Rough figures, taken from calculations and perturbed at random.

The approximate r²SCAN (Ansatz, on VASP's structure, spin orbit: False) segregation energy relative to the bulk for a-Pt0.50Si0.50/Si (contact sample 2, dopant: P_Si, plane 2, site 4, NN: 4 Si) is about -0.79 eV.
The approximate r²SCAN (VASP, relaxed, k points: 4) number for the segregation energy relative to the bulk of Ga for Si in plane 3 (site 1, with 3 Ge and 1 Si as neighbours) at a contact of amorphous Ti0.50(Si,Ge)0.50 on Si0.5Ge0.5, sample 17 is -0.6 eV.
For Si-site S at the junction of amorphous Ti0.50Si0.50 with Si (sample no. 6, layer 2, site no. 4, local environment: 2 Ti, 4 Si), the segregation energy relative to the bulk expected from approximate r²SCAN (VASP, relaxed) is -0.9 eV.
Checked the approximate r²SCAN (Ansatz, on VASP's structure, k points: 4) segregation energy relative to the bulk for S for Si in plane 2 (site 1, with 4 Si as neighbours) at a contact of amorphous Ti0.50Si0.50 on Si, sample 14 and got about -1.9 eV.
In this work, the segregation energy relative to the bulk for a-Ti0.50Si0.50/Si (contact sample 3, dopant: P_Si, plane 4, site 1, NN: 4 Si) at the approximate r²SCAN (Ansatz, on VASP's structure) level is about -0.3 eV.
Going by approximate r²SCAN (VASP, relaxed, spin orbit: False), the segregation energy relative to the bulk for Si-site In at the junction of amorphous Ti0.50Si0.50 with Si (sample no. 3, layer 2, site no. 2, local environment: 1 Ti, 4 Si) should be -1.26 eV.
For a system consisting of In for Si in plane 1 (site 1, with 3 Ti, 2 Ge and 1 Si as neighbours) at a contact of amorphous Ti0.62(Si,Ge)0.38 on Si0.5Ge0.5, sample 3, the approximate r²SCAN (Ansatz, on VASP's structure, spin orbit: False) segregation energy relative to the bulk is about -1.10 eV.
Within the approximate HSE06+SOC approximation, the segregation energy relative to the bulk for a-Ni0.50Si0.50/Si (contact sample 3, dopant: B_Si, plane 1, site 1, NN: 4 Si) takes the value -0.3 eV.
Here the segregation energy relative to the bulk for Si-site P at the junction of amorphous Ti0.50Si0.50 with Si (sample no. 7, layer 2, site no. 2, local environment: 1 Ti, 4 Si) is given by approximate r²SCAN (Ansatz, unrelaxed) as -0.4 eV.
Turning to substitutional Al on Si site 3 (3 Ti, 1 Ge and 2 Si neighbors) in the amorphous Ti0.50(Si,Ge)0.50 contact layer on Si0.5Ge0.5 (sample 17), the approximate r²SCAN (VASP, unrelaxed) segregation energy relative to the bulk amounts to -0.78 eV.
The segregation energy relative to the bulk obtained with approximate r²SCAN (VASP, relaxed, k points: 6, spin orbit: False) for In for Si in plane 4 (site 1, with 2 Ge and 2 Si as neighbours) at a contact of amorphous Ti0.50(Si,Ge)0.50 on Si0.5Ge0.5, sample 17 is -0.42 eV.
